Q: What does ML-hybrid DFT (HSE06) give for Cs7Na3CaSb2Te7 [P-1, triclinic]?
A: The estimated bandgap is 1.71 eV.

Task: estimate the ML-hybrid DFT (HSE06) result for BeSc2Te4 [Pnma, orthorhombic].
Answer: estimated bandgap 1.18 eV

Task: estimate the ML-hybrid DFT (HSE06) result for C10H14N2O6S2 [P21/c, monoclinic].
Answer: estimated bandgap 4.63 eV

Q: What does ML-G0W0 with spin-orbit coupling give for C11H12ClO4P [P21/c]?
A: The estimated bandgap is 6.01 eV.

Task: estimate the ML-hybrid DFT (HSE06) result for KAlGeO4 [I-4].
Answer: estimated bandgap 5.96 eV

Task: estimate the ML-hybrid DFT (HSE06) result for ordered NaAlTe0.5S1.5 [C2, monoclinic].
Answer: estimated bandgap 3.90 eV

Q: What does ML-GW (G0W0@r²SCAN) give for TlInMo2O8 [Pnma, orthorhombic]?
A: The estimated bandgap is 5.85 eV.

Task: estimate the ML-hybrid DFT (HSE06) result for MgZrZnHg3Te5S2 [P-1].
Answer: estimated bandgap 1.18 eV

Task: estimate the ML-hybrid DFT (HSE06) result for Rb2NaCaCl5 [Cmcm, orthorhombic].
Answer: estimated bandgap 6.34 eV

Task: estimate the ML-hybrid DFT (HSE06) result for NiScAlS4 [Imma].
Answer: estimated bandgap 1.77 eV

Q: What does ML-G0W0 with spin-orbit coupling give for Mg15Ti16RuO48 [P1, triclinic]?
A: The estimated bandgap is 2.40 eV.

Q: What does ML-hybrid DFT (HSE06) give for CaSiAs2S6 [R-3, rhombohedral]?
A: The estimated bandgap is 2.74 eV.

Task: estimate the ML-DD-RSH-CAM result for C13H9Cl2N5O2S [P-1].
Answer: estimated bandgap 4.90 eV

Task: estimate the ML-hybrid DFT (HSE06) result for Sr7Os4O19 [C2/m].
Answer: estimated bandgap 0.48 eV

Q: What does ML-hybrid DFT (HSE06) give for ScMoSb2O8 [Cmmm]?
A: The estimated bandgap is 0.84 eV.

Task: estimate the ML-hybrid DFT (HSE06) result for TmSc(BO3)2 [R-3, rhombohedral] (remark: 4f levels left out).
Answer: estimated bandgap 6.67 eV